A machine-learned model estimated all of the following values to approximate the stated functional; they are not calculations or measurements. Some random noise has been added.

Note on Na on Sc's site next to Se on O's site in cubic Sc2O3 (Ia-3): binding energy of the complex (neutral pair from neutral constituents, positive if bound) with ML-estimated hybrid DFT (HSE06) is 1.49 eV.
For the P_Hf–S_O complex in monoclinic HfZrO4 (hafnium zirconate) (Pc, No. 7, ordered alloy structure), the ML-estimated hybrid DFT (HSE06) E_bind (energy cost of separating the pair) for neutral pair from neutral constituents is 1.0 eV.
The predicted E$_b$ (neutral pair from neutral constituents, isolated defects minus complex) for Ge on La's site next to Sb on Al's site in rhombohedral LaAlO3 (R-3c), using ML-estimated hybrid DFT (HSE06), is 1.7 eV.
Density functional theory with ML-estimated hybrid DFT (HSE06) puts the complex binding energy (> 0 is attractive) for neutral pair from neutral constituents for interstitial Mo adjacent to a P atom occupying a C lattice site in 4H-SiC at about 1.0 eV.
In this work, the binding energy (positive if they attract) (between neutral defects) for the (Pd_{Ga} + Ti_{Ga}) complex in wurtzite GaN at the ML-estimated hybrid DFT (HSE06) level is 1.2 eV.
System: the complex formed by a Hf-on-Ge substitution and a Sb-on-Ge substitution in α-quartz germania (#152); functional: ML-estimated hybrid DFT (HSE06); complex binding energy (positive = bound) for neutral pair from neutral constituents: about 1.06 eV.
The binding energy that ML-estimated hybrid DFT (HSE06) assigns to the nearest-neighbour configuration of Ag on the Mo sublattice and the Y-on-Mo substitution in 1L-MoS2 (remark: all defects neutral) is 0.8 eV.
Question: For the H_{N}–Sc_{i} pair in AlN, what is the E_b (neutral defects, energy cost of separating the pair) in ML-estimated hybrid DFT (HSE06)? Answer: 1.72 eV.
Note that the ML-estimated hybrid DFT (HSE06) binding energy (positive if they attract) (between neutral defects) for the Fe–Ag complex ($\mathrm{Fe_{Zn}}$–$\mathrm{Ag_{i}}$) in cubic zinc sulphide is 1.7 eV.
